Estimates for ideal, clean interfaces

## face-centered cubic Pd(100)/B2 TlCl(100) interface
ML-estimated r2SCAN+rVV10 results
remark: this method failed a lab check: work of separation
work of separation W_sep: 0.94 J m-2

## F-43m LiAlSi(100) on I4/mcm Ba3TiS5(001)
ML-estimated r2SCAN+rVV10 results
work of separation W_sep: 1.26 J m-2

## C49 ZrSi2(010)/CrSi2-type NbGe2(10-11) interface
ML-estimated r2SCAN+rVV10 results
work of separation W_sep: 3.09 J m-2

## Pnma Ru4Si3(001) on P-3m1 SrZn2P2(0001)
ML-estimated r2SCAN+rVV10 results
remark: this method failed a lab check: work of separation
work of separation W_sep: 1.92 J m-2

## I-42d ZnSnP2(110) on Fm-3m Rb2Se(110)
ML-estimated r2SCAN+rVV10 results
work of separation W_sep: 0.72 J m-2

## t-HfO2(001)/tetragonal Sr4As2O(001) interface
ML-estimated r2SCAN+rVV10 results
work of separation W_sep: 1.2 J m-2

## face-centered cubic Al(111)/orthorhombic perovskite SrNbO3(010) interface
ML-estimated r2SCAN+rVV10 results
work of separation W_sep: 1.52 J m-2

## F-43m ScPdSb(110) on C2/c SrAl4O7(001)
ML-estimated r2SCAN+rVV10 results
work of separation W_sep: 2.08 J m-2

## hexagonal Re(0001)/cubic PbTe(100) interface
ML-estimated r2SCAN+rVV10 results
remark: this method failed a lab check: work of separation
work of separation W_sep: 1.81 J m-2

## P63/mmc AuSn(10-11) on I4/mmm CaO2(001)
ML-estimated r2SCAN+rVV10 results
remark: this method failed a lab check: work of separation
work of separation W_sep: 1.23 J m-2

## Pnma ZrPtGe(001) on P63mc ZnS(0001)A
ML-estimated r2SCAN+rVV10 results
remark: this method failed a lab check: work of separation
work of separation W_sep: 1.94 J m-2

## Pnma SrRuO3(010) on Pm-3m LaAlO3(110)
ML-estimated r2SCAN+rVV10 results
remark: this method failed a lab check: work of separation
work of separation W_sep: 1.37 J m-2